Approximate values from a learned model for known or invented materials:

When monoclinic Sr2Zn2Te2SeS (C2) is calculated with ML-r²SCAN, the modulus of rigidity (G) is 17.3 GPa.
We ran ML-r2SCAN+rVV10 on amorphous Zr82Nb18 oxynitride with 5% N (remark: a learned potential made the glass) and found that its energy of formation from the elements is -3.39 eV/atom.
When orthorhombic HfTiO (Cmcm) is calculated with ML-r2SCAN+rVV10, the predicted band-gap energy is 0.00 eV.
We ran ML-r2SCAN+rVV10 on RbTlB2Cl8 (P-3) and found that its mh* is 4.3 m_0.
We ran ML-r2SCAN with HSE06's shift on a-Hf0.81Zr0.19O1.455N0.364 (remark: a learned potential made the glass; this method failed a lab check) and found that its predicted Tauc gap is 3.83 eV.
When the dilute limit of Ru doping in tetragonal silicon (Si) (I41/amd) is calculated with ML-r²SCAN, the heat of solution with respect to the pure elemental solute is -0.44 eV.
We ran ML-r²SCAN on HfSi2 on an InGaP2(001) substrate and found that its interface energy is -0.09 J/m².
When the marcasite-type NiSb2(101)/B2 TiRe(100) interface is calculated with ML-r2SCAN+rVV10 (remark: this method failed a lab check), the interfacial work of separation is 3.55 J/m².
We ran ML-r2SCAN, quasi-harmonic to first order on monoclinic WGeAs (C2/m) and found that its direction-averaged linear expansion coefficient αL(300 K) computed with the r2SCAN functional is 6.6 10⁻⁶/K.
When amorphous Al48Si45Sr7 oxide is calculated with an ML model of a learned potential, the density is 2.65 g cm⁻³.
We ran ML-r2SCAN+rVV10 on a Ce(001)/Mo2C(101) stack (remark: this method failed a lab check) and found that its interfacial work of separation is 3.77 J/m².
We ran ML-r²SCAN on tetragonal Ca2Cu4InGa3 (P-4m2) and found that its unscreened plasma frequency is 5.89 eV.
When LaYP2 (Fm-3m) is calculated with ML-r²SCAN, the resistivity ρ at 300 K is 47 μΩ·cm.
We ran ML-r²SCAN on the wurtzite-derived manganese germanium nitride (100) surface (from the bulk band edges) and found that its IP is 5.04 eV.
We ran ML-r²SCAN on rhombohedral LaIr8 (R-3m) and found that its predicted band-gap energy is 0.00 eV.
We ran ML-r²SCAN on cubic BaIrZn3 (Pm-3m) and found that its E_form is -0.35 eV/atom.